## (10-1)-oriented CaSi₃O₉ surface [P2₁/m]
ML-r²SCAN results
mean in-plane tensile surface stress: 0.54 N/m

## (001)-oriented CaPdPt₂B surface [Imm2]
ML-r²SCAN results
mean in-plane tensile surface stress: 1.17 N/m